# Approximate values from a learned model for real and hypothetical materials (not simulated directly)

ML-r2SCAN+rVV10 predicts that a pair of Se_Zn and Zn_Se antisite defects in cubic zinc(II) selenide in F4̄3m (charge: 0) has a total energy change on exchanging the positions of two nearby atoms of 6.28 eV.
ML-r2SCAN+rVV10 gives a-Ta–As–Sb (68 at.% Ta, 24 at.% As and 8 at.% Sb) (remark: a learned potential made the glass) a tensile modulus of 138 GPa.
ML-r2SCAN+rVV10 gives the Mo(110)–HfN(001) interface (remark: this method failed a lab check) a work of separation of 3.59 J/m2.
ML-r2SCAN, from the Fermi surface gives tetragonal La₉Sc₄Tl₂S₂₁ in I4/mmm an average unscreened plasma frequency of 1.24 eV.
ML-r2SCAN, quasi-harmonic to first order predicts that trigonal LiSi₂P₃ in P3m1 has an average linear CTE at 300 K (r2SCAN) of 8.3 ppm/K.
an ML model of the study of a defect (r2SCAN+rVV10, against HSE06's band edges) predicts that the H interstitial in cubic HgCd₃S₄ in P4̄3m (remark: further charges may be stable) has an E_form (mid-gap Fermi level, growth conditions favoring the defect) of 0.90 eV.
ML-r2SCAN predicts that the Ca₃Ru–amorphous HfO₂ interface (remark: a learned potential made the glass) has a W_sep (unrelaxed) of 2.74 J/m2.
ML-r2SCAN+U predicts that Zn-kapellasite (Cu₃Zn(OH)₆Cl₂) has a formation energy of -1.09 eV/atom.